Surrogate-model predictions

[ML-r2SCAN+rVV10] cubic rubidium hydride (110) deposited on hexagonal SrP(101̄0): work of separation = 0.8 J/m²
[ML-r2SCAN+rVV10] cubic LaPd₃(111) deposited on cubic PtAl(111): work of separation = 3.1 J/m²
[ML-r2SCAN+rVV10] Cmcm TaB(010) on P42/mnm MgF2(110) (remark: this method failed a lab check: work of separation): work of separation = 1.4 J/m²
[ML-r2SCAN+rVV10] hexagonal molybdenum ditelluride (0001) deposited on tetragonal actinium oxychloride (001): work of separation = 0.2 J/m²
[ML-r2SCAN+rVV10] hexagonal Pd₂Ge(112̄1) deposited on tetragonal magnesium fluoride (101) (remark: this method failed a lab check: work of separation): work of separation = 0.5 J/m²
[ML-r2SCAN+rVV10] cubic iridium(110) deposited on tetragonal HgCdTe₂(100) [zincblende (110)] (remark: this method failed a lab check: work of separation): work of separation = 2.3 J/m²
[ML-r2SCAN+rVV10] trigonal silver subfluoride (101̄0) deposited on α-W(111): work of separation = 3 J/m²
[ML-r2SCAN+rVV10] scandium(0001)–Mo-ended cubic perovskite-structured strontium molybdate(IV) (001) interface (remark: this method has passed no lab check, and failed one on pairs that react): work of separation = 3.4 J/m²
[ML-r2SCAN+rVV10] R-3c PrAlO3(0001) on Pnma BaI2(001): work of separation = 0.8 J/m²
[ML-r2SCAN+rVV10] Pm-3m MgPd(111) on Pm-3m CoAl(100): work of separation = 3.7 J/m²
[ML-r2SCAN+rVV10] body-centered tetragonal indium(110) deposited on monoclinic bismuth dioxide (111̄) (remark: this method failed a lab check: work of separation): work of separation = 2.5 J/m²
[ML-r2SCAN+rVV10] cubic scandium monosulfide (100) deposited on tetragonal tin dioxide (100) (remark: this method failed a lab check: work of separation): work of separation = 2.1 J/m²
[ML-r2SCAN+rVV10] delafossite PtCoO₂(011̄2) deposited on orthorhombic ruthenium diarsenide (010) (remark: this method failed a lab check: work of separation): work of separation = 1.7 J/m²
[ML-r2SCAN+rVV10] cubic zirconium dodecaboride (111) deposited on rosiaite-type lead metaantimonate (112̄0) (remark: this method failed a lab check: work of separation): work of separation = 3.1 J/m²
[ML-r2SCAN+rVV10] hcp erbium(0001) deposited on B2 TiTc(110): work of separation = 3.6 J/m²
[ML-r2SCAN+rVV10] hexagonal ruthenium(101̄1) deposited on orthorhombic indium(I) iodide (001) (remark: this method failed a lab check: work of separation): work of separation = 1.7 J/m²